Estimates, from a fitted model

# ML-estimated refractive index; ML-estimated formation enthalpy [eV/atom]
LiK$_2$V$_3$H$_2$O$_{10}$: 1.80 -2.18
SnP$_2$H$_6$O$_{10}$: 1.57 -1.73
orthorhombic RhSI (Pnma, No. 62): 3.56 -0.43
Zn$_{0.11}$Ba$_{0.89}$O: 1.99 -2.77
Nb$_2$O$_7$Os: 2.61 -2.26
YScSe$_3$: 2.99 -2.02
Na$_{0.05}$Li$_{0.95}$AsSiO$_5$: 1.67 -2.34
Ga0.9In0.1P: 3.08 -0.50
GaAs0.48P0.52: 3.20 -0.46
tetragonal Eu$_2$CCl$_2$O$_3$ (P4/mbm, No. 127): 1.79 -2.63
Pr$_5$Ge$_3$N$_9$: 2.66 -1.13
RbLiGaCl$_5$: 1.60 -1.83
RbAsH$_2$O$_4$: 1.54 -1.54
Ba$_3$Al$_2$(OH)$_{12}$: 1.63 -1.97
CoScPSe$_5$: 3.00 -0.76
rhombohedral CsIBr$_2$ (cesium dibromoiodide) (R-3m, No. 166): 1.85 -1.17
Rb$_2$Cr$_5$Br$_{17}$: 2.07 -1.19
CuH$_{12}$I$_4$N$_2$O$_2$: 1.85 -0.56
GeO$_{20}$Sb$_{12}$: 2.25 -1.49
Ca2SeO5: 1.68 -2.34
Pb$_2$Ag$_2$CO$_3$: 2.63 -0.70
rhombohedral Mg$_{0.95}$Cd$_{0.05}$Cl$_2$ (R-3m, No. 166): 1.66 -2.18
Fe$_2$SiO$_{3.2}$N$_{0.8}$: 2.00 -1.85
Na0.9K0.1Cl: 1.53 -2.15
Cs$_3$NdPtCl$_{10}$: 1.74 -1.89
hexagonal LiO$_4$RbSe (P6$_3$, No. 173): 1.52 -1.66
rhombohedral KMn$_4$P$_3$ (R-3m, No. 166): 3.41 -0.62
Ge$_{0.95}$Sb$_{0.05}$: 4.33 0.02
Li$_2$SrS$_2$O$_8$: 1.56 -2.30
K2AsH5Se6: 2.11 -0.41
Sr$_4$Ti$_2$IrO$_{10}$: 2.31 -2.95
CoH$_6$PdN$_2$Cl$_4$: 1.81 -0.68